Predictions of a model fitted to DFT for materials that may not exist (not simulated directly):

At the ML-DFT (r2SCAN) level, AgCrSnO4 [Imma] shows a predicted derivative of the smallest direct gap with respect to ln V of -1.41 eV. According to ML-r²SCAN+rVV10, Pd5S2 [C2/c] has a dip position in the reflection spectrum of 461 nm.